Machine-learning estimates, not calculations

Calculations on hexagonal Nb₃S₄ (101̄0)/cubic MgPd (100) with ML-predicted r2SCAN+rVV10 yield a work of separation of 1.86 J/m².

Calculations on monoclinic TaSb₂ (201̄)/tetragonal FePt (001) with ML-predicted r2SCAN+rVV10 yield a work of separation of 2.95 J/m².

With ML-predicted r2SCAN+rVV10, we obtain for tetragonal CoPt (101)/tetragonal LaOCl (001) (remark: this method failed a lab check: work of separation) a work of separation of 0.47 J/m².

Calculations on hexagonal TaSi₂ (101̄1)/cubic CoGa (111) with ML-predicted r2SCAN+rVV10 yield a work of separation of 4.39 J/m².

Calculations on Pm-3m CoGa(110) on Fm-3m ThO2(111) with ML-predicted r2SCAN+rVV10 (remark: this method failed a lab check: work of separation) yield a work of separation of 0.81 J/m².

With ML-predicted r2SCAN+rVV10, we obtain for Cmcm YGe(010) on P42/mnm TaO2(110) a work of separation of 1.83 J/m².

With ML-predicted r2SCAN+rVV10, we obtain for hexagonal Mg (0001)/CaFe2O4-type SrY₂O₄ (100) (remark: this method failed a lab check: work of separation) a work of separation of 0.63 J/m².

Calculations on P42/nmc Nb4O5(101) on Cmcm HfTe5(010) with ML-predicted r2SCAN+rVV10 yield a work of separation of 1.04 J/m².

With ML-predicted r2SCAN+rVV10, we obtain for TiSi₂ (001) (Cmcm)/hexagonal Ti₂InN (0001) a work of separation of 4.3 J/m².

With ML-predicted r2SCAN+rVV10, we obtain for F-43m ZnS(110) on Fd-3m Ca2Nb2O7(110) a work of separation of 0.69 J/m².

Calculations on orthorhombic NbB (010)/orthorhombic BiTaO₄ (010) with ML-predicted r2SCAN+rVV10 (remark: this method failed a lab check: work of separation) yield a work of separation of 1.88 J/m².

With ML-predicted r2SCAN+rVV10, we obtain for cubic Pd₃Sn (111)/cubic ScAl₃ (100) a work of separation of 3.23 J/m².

Calculations on trigonal ZrTe₂ (0001)/cubic C (111) with ML-predicted r2SCAN+rVV10 (remark: this method failed a lab check: work of separation) yield a work of separation of 1.05 J/m².

Calculations on hexagonal Ti₂GaC (0001)/cubic GaN (111)A with ML-predicted r2SCAN+rVV10 (remark: this method failed a lab check: work of separation) yield a work of separation of 5.04 J/m².

Calculations on hexagonal Ta₂AlC (0001)/rock-salt NbN (100) with ML-predicted r2SCAN+rVV10 yield a work of separation of 3.4 J/m².

With ML-predicted r2SCAN+rVV10, we obtain for B2 HoHg (110)/tetragonal GeO₂ (100) (remark: this method failed a lab check: work of separation) a work of separation of 2.86 J/m².

Calculations on orthorhombic Sc₂S₃ (001)/cubic CuI (110) with ML-predicted r2SCAN+rVV10 yield a work of separation of 0.48 J/m².

Calculations on cubic ScPd₃ (110)/cubic GaP (110) with ML-predicted r2SCAN+rVV10 (remark: this method failed a lab check: work of separation) yield a work of separation of 2.42 J/m².

Calculations on the CoSi (110)/Mg (0001) interface with ML-predicted r2SCAN+rVV10 (remark: this method has passed no lab check, and failed one on pairs that react) yield a work of separation of 2.03 J/m².

With ML-predicted r2SCAN+rVV10, we obtain for hexagonal WN (0001)/B2 HoHg (110) a work of separation of 4.13 J/m².

Calculations on tetragonal ZrH₂ (101)/cubic LuRh₂ (110) with ML-predicted r2SCAN+rVV10 yield a work of separation of 3.15 J/m².

With ML-predicted r2SCAN+rVV10, we obtain for I4/mmm Gd2BiO2(101) on Pm-3m LuMg(110) a work of separation of 1.88 J/m².

Calculations on tetragonal TaO₂ (100)/monoclinic SrAl₄O₇ (110) with ML-predicted r2SCAN+rVV10 (remark: this method failed a lab check: work of separation) yield a work of separation of 2.25 J/m².

With ML-predicted r2SCAN+rVV10, we obtain for wolframite-type InNbO₄ (010)/M-LiTa₃O₈ (110) a work of separation of 0.76 J/m².

With ML-predicted r2SCAN+rVV10, we obtain for orthorhombic Y₃Ge₅ (010)/hexagonal TiSe (101̄0) a work of separation of 1.13 J/m².

With ML-predicted r2SCAN+rVV10, we obtain for hexagonal Hf (0001)/cubic Rb₂TeCl₆ (111) (remark: this method failed a lab check: work of separation) a work of separation of 2.02 J/m².

Calculations on tetragonal Sn (110)/orthorhombic Sr₂Sn (001) with ML-predicted r2SCAN+rVV10 (remark: this method failed a lab check: work of separation) yield a work of separation of 1.4 J/m².

With ML-predicted r2SCAN+rVV10, we obtain for hexagonal Ti (101̄0)/MAX-phase Zr₂InN (0001) a work of separation of 3.93 J/m².

Calculations on R-3c LaAlO3(10-14) on P-31m BaSb2O6(10-11) with ML-predicted r2SCAN+rVV10 yield a work of separation of 1.43 J/m².

With ML-predicted r2SCAN+rVV10, we obtain for t-HfO₂ (101)/hexagonal CaAgAs (0001) a work of separation of 0.96 J/m².

Calculations on F-43m ZnS(110) on P-3m1 CaMg2N2(0001) with ML-predicted r2SCAN+rVV10 yield a work of separation of 0.78 J/m².

Calculations on the LaGaO₃ (120)/NiAl (110) interface with ML-predicted r2SCAN+rVV10 (remark: this method failed a lab check: a work of adhesion's change between two substrates) yield a work of separation of 0.99 J/m².